Approximate values from a learned model for known or invented materials (not first-principles results).

| Crystal | Symmetry | Method | Direction-averaged surface stress (tensile positive) [N/m] |
|---|---|---|---|
| trigonal Mn9O2F4(0001) slab | P-3c1, No. 165 | ML-r2SCAN meta-GGA | 0.2 |